Estimates, from a fitted model

# ML-estimated shear modulus [gigapascals]; ML-estimated volume per atom [Å³]; ML-estimated Debye temperature [K]; ML-estimated volume modulus [gigapascals]
B$_{0.06}$V$_{3.94}$ = 43.9 13.67 394 163
B$_{2}$CGdPt$_{2}$ = 89 12.90 344 213
Ce3SnC2 = 37.9 23.1 251 73
C$_{6}$CsN$_{11}$Na$_{3}$P = 13.6 14.98 317 29.8
Pd$_{2}$Sb$_{2}$TiZn = 38.4 19.41 260 100
CoF$_{21}$H$_{24}$N$_{3}$Ti = 9.5 9.26 333 16.4
Cl$_{2}$H$_{4}$NiO$_{8}$ = 16.1 10.86 350 27.8
orthorhombic B$_{10}$NiPr$_{2}$ (space group Pbam, #55) = 145 10.24 733 178
Ti$_{3}$Si$_{0.34}$Ge$_{0.66}$C$_{2}$ = 133 12.17 729 176
O$_{4}$RuV = 75 10.89 531 171
CsF$_{4}$Nd = 19.9 18.59 243 44.3
Co$_{2}$Sn$_{20}$Tb = 25.5 25.0 208 59
Er$_{6}$O$_{23}$Sn$_{7}$ = 97 12.47 503 197
Ce2Te2O7 (space group Fd-3m) = 39.4 15.47 330 81
Ca$_{0.2}$OSr$_{0.8}$ = 61 16.33 446 96
cubic Ti$_{1.02}$Mn$_{0.0024}$Cr$_{1.86}$Mo$_{0.1176}$ (space group Fd-3m, #227) = 73 13.98 493 186
Mg$_{3}$In$_{0.05}$Sb$_{1.4425}$Bi$_{0.4975}$Te$_{0.01}$ = 14.8 26.5 204 41.8
Cl$_{3}$RbZn = 7.9 28.2 174 15.6
Fe0.9Mn0.1Pt = 85 13.89 306 211
AgAuO$_{8}$Si$_{3}$ = 27.0 13.68 334 59
BaF$_{12}$V$_{2}$ = 12.7 14.49 250 20.5
Ir$_{6}$Sn$_{5}$ = 70 18.30 255 174
Ca$_{6}$O$_{8}$Ti = 76 13.53 615 114
Al$_{2}$Se$_{12}$Si$_{3}$Zn$_{3}$ = 23.9 23.9 262 45.1
SnZn$_{2}$ = 25.6 20.9 250 57
Ba2GeO4 = 34.3 17.03 315 74
Ca$_{0.42}$Pd$_{4}$Sb$_{6.07}$Si$_{5.93}$ = 34.7 21.2 265 87
cubic LiCl$_{0.2}$I$_{0.8}$ (space group Fm-3m, #225) = 12.6 25.3 215 21.7
Al$_{1.58}$Pt$_{2.42}$ = 74 14.45 288 215
Pt$_{0.8}$Pd$_{0.2}$ = 65 14.94 245 267
Cs$_{0.49}$Li$_{0.51}$Ru$_{4}$O$_{8}$ = 56 11.63 407 162
Al$_{6}$C$_{7}$Hf$_{2}$Sc$_{2}$Sn = 117 12.79 583 154